Output of a DFT surrogate for materials that may not exist (not calculations):

compound	method	remark	unrelaxed work of separation [J/m^2]
Tl/amorphous HfSiO4 stack	ML-DFT-r2SCAN	a learned potential made the glass	0.23